Rough figures, taken from calculations and perturbed at random.

The approximate PBE0 data give the association energy ($\mathrm{S_{O}}$[0] + $\mathrm{Li_{i}}$[+1] → ($\mathrm{S_{O}}$–$\mathrm{Li_{i}}$)[+1], isolated defects minus complex) for a $\mathrm{Li_{i}}$-$\mathrm{S_{O}}$ pair in wurtzite ZnO as about 0.2 eV.
For O as an interstitial at the interface of GaAs on Ge(110) (1.46×10¹⁴ per cm²), the bulk-to-interface segregation energy ΔE$_{seg}$ (GaAs bulk reference) expected from approximate r2SCAN meta-GGA is -0.78 eV.
The approximate HSE06 hybrid DFT prediction for the association energy (p-type limit, E$_F$ = E$_v$, isolated defects minus complex) of a $\mathrm{Mn_{Ga}}$-$\mathrm{In_{Ga}}$ pair in wurtzite GaN (P6$_3$mc, No. 186) is about 0.42 eV.
Approximate r2SCAN meta-GGA predicts the association energy ($\mathrm{Al_{Ga}}$[0] + $\mathrm{P_{N}}$[0] → ($\mathrm{Al_{Ga}}$–$\mathrm{P_{N}}$)[0], isolated defects minus complex) for a $\mathrm{P_{N}}$-$\mathrm{Al_{Ga}}$ pair in wurtzite GaN to be about -0.32 eV.
The association energy (neutral pair from neutral constituents, isolated defects minus complex) obtained with approximate HSE06 hybrid DFT for Zn on Ga's site next to a vacancy of Ga in InGaZnO4 (P2/m, an ordered alloy) (remark: the host may rearrange around Zn_Ga–v_Ga(0); the host may rearrange around v_Ga(0); v_Ga can rearrange into a lower defect) is about 1.10 eV.
